These calculated values have been blurred a little, so none is exact

## monoclinic HfO2 (No. 14), defect pair of a Ba atom occupying a Hf lattice site and a Mg atom occupying a Hf lattice site
approximate HSE06 hybrid DFT results
remark: the host may rearrange around Ba_Hf–Mg_Hf(0); the host may rearrange around Ba_Hf–Mg_Hf(-2)
(0/2−) CTL above the VBM: 0.89 eV